Surrogate-model predictions

crystal; symmetry; case; theory; Eb for Nb_Hf^+1 + Zr_Hf^0 -> (Nb_Hf–Zr_Hf)^+1 (energy released on pairing) [eV]
monoclinic hafnia; #14; Nb–Zr complex (Nb_Hf–Zr_Hf); surrogate HSE06; 0